Surrogate-model predictions

* Li2ZrF6(10-10) grown on Sr2Sn(001): surrogate r2SCAN+rVV10 work of separation 0.3 J/m^2
* Fm-3m HfO2(110) on P-4m2 InGaP2(100) [zincblende (110)]: surrogate r2SCAN+rVV10 work of separation 0.9 J/m^2
* P-4m2 AlGaAs2(112) [zincblende (110)] on R-3 CaSnO3(10-14): surrogate r2SCAN+rVV10 work of separation 1.6 J/m^2
* LiPd(10-10) grown on BaSiO3(001): surrogate r2SCAN+rVV10 (remark: this method failed a lab check: work of separation) work of separation 0.9 J/m^2